These notes report only estimates from a machine-learned model of what the named methods would give, not calculations or measurements. Some random noise has been added.

The value we adopt for the ML-HSE06 trap binding energy (last interstitial only, all species neutral, positive if trapped) of the defect in silicon made by adding one H atom in an interstitial position to a dopant-vacancy complex of composition N2V is 2.6 eV.
The ML-r2SCAN number for the segregation energy (energy change on moving the dopant from inside the semiconductor to its most stable interface site) of the ZrGe (FeB type)/Ge(111) heterointerface hosting the Co_i defect (remark: an idealized interface) is about -1.4 eV.
Going by ML-HSE06, the binding energy (separated minus paired, all defects neutral) for the Cr_Si substitutional defect directly beside S substituting for Si in silicon should be 2.1 eV.
Q: What is the ML-HSE06 binding energy (cost of moving the two defects far apart, all species neutral) for Au at an interstitial site and one F atom in place of a host O atom on neighbouring sites in orthorhombic Si2N2O? A: 2.8 eV.
The binding energy (neutral pair relative to its separate neutral parts, positive if bound) obtained with ML-HSE06 for S at an interstitial site immediately neighbouring substitutional Cu on the Si site in silicon is 1.79 eV.
Modelling Cu(001) on wurtzite-type ZnO(10-10) with O at 1/3 monolayer coverage between them (remark: this method failed a lab check: a work of adhesion's change between two substrates) with ML-r2SCAN+rVV10, one finds that the relaxed work of adhesion is about 1.35 J/m2.
ML-HSE06 binding energy (energy released when two neutral defects form a neutral pair) for interstitial S next to the Hf_N substitutional defect in Si2N2O (Cmc21): 3.7 eV.
The value we adopt for the ML-r2SCAN dopant segregation energy of an interface between EuSi2 and SiGe(001) containing the Co_i defect (remark: an idealized interface) is -2.1 eV.
Applied to the S interstitial at the amorphous Hf0.6Mg0.4O1.6/Si(001) interface (remark: an idealized interface; a learned potential made the glass), ML-r2SCAN gives the interfacial dopant segregation energy as -1.70 eV.
Property: minimum segregation energy (interface minus semiconductor interior, at the most favourable site); system: the Te-on-Si substitution at the boundary between Si(111) and a film of NbCr2 (relaxed from COD 1524739) (remark: an idealized interface); ML-r2SCAN value: -2.3 eV.
Checked the ML-r2SCAN segregation energy for substitutional In sitting between the amorphous Ta0.6Si0.4O2.3 film and the Si(001) surface (remark: an idealized interface; a learned potential made the glass) and got about -0.18 eV.
Estimated impurity-modified work of separation for Ta(110) bonded to TiO2-ended cubic perovskite-type SrTiO3(001) with 2.0 atoms/nm² of Cl in between (remark: this method failed a lab check: a work of adhesion's change between two substrates) (ML-r2SCAN+rVV10): 1.1 J/m2.
The best-site segregation energy for substitutional Se on the Si site where Pd3B (relaxed from COD 1511295) meets Si(001) (remark: an idealized interface), according to ML-r2SCAN, is -2.20 eV.
Method: ML-HSE06; property: interstitial binding energy (relative to the existing neutral cluster and a distant neutral interstitial, positive if bound); structure: Hf at an interstitial site attached to a single Sn3V defect in germanium; value: 2.3 eV.
For substitutional Cu on the Ge site next to substitutional Pd on the Ge site in SiGe, ordered as zinc blende (the real alloy is random), the pair binding energy (neutral charge states, negative if unbound) at the ML-HSE06 level of theory is about 0.3 eV.
Note that the ML-r2SCAN segregation energy per atom (most stable interface position minus a position inside the semiconductor) for Sb on a host lattice site at an interface site in the ZrAs/Si(111) stack (remark: an idealized interface) is -0.4 eV.
For a defect pair in germanium with W occupying one Ge site next to one B atom in an interstitial position, the ML-HSE06 pair binding strength (energy by which the neutral pair lies below its separate neutral constituents) is about 2.65 eV.
